Compound  Space group  Functional  Electronic permittivity
orthorhombic K3AlP2  Ibam  ML-HSE06  5.08
Y(BH4)3  Fm-3c  ML-HSE06  2.70